# Machine-learning estimates

Calculations on a (11$\bar{2}$0)-oriented surface of rhombohedral Sr$_3$OsO$_6$ (R$\bar{3}$c, rhombohedral) with ML-r2SCAN meta-GGA yield a VBM depth below vacuum of 2.73 eV.

With ML-r2SCAN meta-GGA, we obtain for the (100) surface of HgLaAgTeS2 (Ama2) a VBM depth below vacuum of 5.39 eV.

With ML-r2SCAN+U, we obtain for a (10$\bar{2}$)-oriented surface of monoclinic V$_5$O$_{12}$ (P2$_1$/c, monoclinic) a VBM depth below vacuum of 7.33 eV.

With ML-r2SCAN meta-GGA, we obtain for the (01-12) surface plane of Sc2MgCS2 (P-3m1) a VBM depth below vacuum of 4.26 eV.